monoclinic double perovskite strontium yttrium niobate (temperature: 300) was studied in ML-r²SCAN, where its isotopically pure average lattice thermal conductivity at 300 K (r2SCAN, BTE) equals 2.82 W/mK.
largely disordered AlPd on amorphous Al2O3 was studied in ML-r²SCAN (remark: a learned potential made the glass; this method failed a lab check), where its effective metal work function equals 4.13 eV.
the LiBa3Sn3(31-2) surface (C2/m) was studied in ML-r²SCAN+rVV10, where its work function equals 2.96 eV.
Within ML-r²SCAN with HSE06 band edges, Se on Mo's site in WMoN4 (Imm2) (remark: further charges may be stable) is found to have a donor level (1+/0) above Ev of 0.69 eV.
Within ML-r²SCAN, the Na5Pa2Cr7O18(021) surface (C2/m) is found to have a *OOH adsorption energy ΔE from r2SCAN of 2.63 eV.
Within ML-r²SCAN, the (110) surface of TlMgS2 (I-42d) is found to have a work function of 5.04 eV.
Within ML-r²SCAN, a neutral nitrogen monovacancy (V_N) in antiperovskite FeCo3N (N-rich) is found to have an E_form of 0.41 eV.
WRh3 on InP(110) was studied in ML-r²SCAN with HSE06 band edges (remark: this method failed a lab check), where its n-type SBH equals 0.39 eV.
Within ML-r²SCAN, Rb2BaNb2O7 (Fmm2) is found to have a mh of 3.8 m₀.
The (10-2) surface plane of lithium propionate (C3H5LiO2) (P2_1/c) (from the bulk band edges) was studied in ML-HSE06, where its ionization energy equals 7.02 eV.
NbMn2Al3 (P4/mmm) was studied in ML-r²SCAN, where its shear elastic modulus equals 78 GPa.
Within ML-HSE06+SOC, In0.75Ga0.25As/In0.25Al0.75As0.5625Sb0.4375 on GaAs(001) (remark: this method failed a lab check) is found to have a valence band offset (In0.75Ga0.25As relative to In0.25Al0.75As0.5625Sb0.4375) of -0.12 eV.
monolayer MoSSe (S side down) on HfN(100) was studied in ML-r²SCAN+rVV10 with HSE06 band edges (remark: this method failed a lab check), where its n-type SBH equals 0.36 eV.
Within ML-r²SCAN+rVV10, a hexagonal LaGa2(10-12)/cubic CsPbCl3(110) stack (remark: this method failed a lab check) is found to have a work of separation (WoS) of 1.20 J/m².
ML α-In2Se3 (octahedral In down) in contact with NbN(100) was studied in ML-r²SCAN+rVV10 with HSE06 band edges (remark: this method failed a lab check), where its n-type SBH equals -0.41 eV.
Within ML-r²SCAN+U, Sm2MgGeO6 (P2_1/c) is found to have a total (electronic + ionic) dielectric constant of 16.8.
Within ML-r²SCAN, lithium in copper at 500 K is found to have a ΔG_seg at grain boundaries of -0.25 eV.
Within ML-DD-RSH-CAM with spin-orbit coupling, Cs2WSiN4 (F-43m) is found to have a predicted band gap Eg of 3.68 eV.
monolayer arsenene on Cd(0001) was studied in ML-r²SCAN+rVV10, where its work of separation without relaxation equals 0.44 J/m².
Within ML-r²SCAN, CdGa30P30S (R3) is found to have a mh of 0.58 m₀.
C2 Ni5Ge3(001) on Pm-3m SrTiO3(110) was studied in ML-r²SCAN+rVV10 (remark: this method failed a lab check), where its work of separation (WoS) equals 1.34 J/m².
Within ML-r²SCAN+rVV10 with HSE06 band edges, monolayer Bi2Te3 on Td-WTe2 (remark: this method failed a lab check) is found to have an n-type SBH of -0.25 eV.
A neutral oxygen monovacancy (V_O) in TiRu3O8 (Immm) (O-rich) was studied in ML-r²SCAN, where its E_form equals 3.59 eV.
glassy B31.6Sc8.4O60 was studied in ML-r²SCAN+rVV10 (remark: a learned potential made the glass), where its tensile modulus equals 57 GPa.
Within ML-MS2, Y2Cu2Ga (P4/mbm) is found to have a predicted band gap Eg of 0.00 eV.
the crystalline PtBa/ZrO2 interface was studied in ML-r²SCAN (remark: a learned potential made the glass; this method failed a lab check), where its effective metal work function equals 3.55 eV.
Li3In6Si2Te13 (Cc) was studied in ML-r²SCAN, where its shear elastic modulus equals 9.0 GPa.
the BeTe(001)–AuPb2 interface was studied in ML-r²SCAN, where its specific interfacial energy equals 0.42 J/m².
Within ML-r²SCAN with hybrid band edges, GaSb covered by Hf0.7Sn0.3O1.71N0.19 (remark: a learned potential made the glass; this method failed a lab check) is found to have a ΔEc (Hf0.7Sn0.3O1.71N0.19 relative to GaSb) of 1.12 eV.
Within ML-r²SCAN, YGeTe3 (P-31c) is found to have a mh of 0.82 m₀.
a body-centered tetragonal In(101)/orthorhombic Fe3C(010) stack was studied in ML-r²SCAN+rVV10 (remark: this method failed a lab check), where its work of separation (WoS) equals 2.63 J/m².
Within an ML model of an optimally tuned hybrid with spin-orbit coupling, PbAg2SiS4 (P3_221) is found to have a predicted band gap Eg of 2.36 eV.